Estimated by a model fitted to DFT

* film of hexagonal MnAs (101̄0) on tetragonal Cs₂HgO₂ (001): ML-estimated r²SCAN+rVV10 (remark: this method failed a lab check: work of separation) ideal work of separation 0.29 J/m^2
* Fm-3m Ag(110) on Fm-3m ScB12(110): ML-estimated r²SCAN+rVV10 ideal work of separation 2.45 J/m^2
* Ca (001) in contact with α-silicon nitride-structured Si₃N₄ (101̄0): ML-estimated r²SCAN+rVV10 (remark: this method failed its lab check) ideal work of separation 2.82 J/m^2
* film of orthorhombic LaRh (111) on cubic ThP (100): ML-estimated r²SCAN+rVV10 ideal work of separation 1.77 J/m^2
* Pnma YF3(010) on P2/c ScTaO4(110): ML-estimated r²SCAN+rVV10 ideal work of separation 1.07 J/m^2
* film of orthorhombic GdScO₃ (001) on cubic NaI (110): ML-estimated r²SCAN+rVV10 ideal work of separation 0.48 J/m^2
* film of cubic VN (100) on cubic RuAl (100): ML-estimated r²SCAN+rVV10 ideal work of separation 5.37 J/m^2
* Pm-3m NdHg(110) on P4/nmm BiOBr(001): ML-estimated r²SCAN+rVV10 (remark: this method failed a lab check: work of separation) ideal work of separation 0.75 J/m^2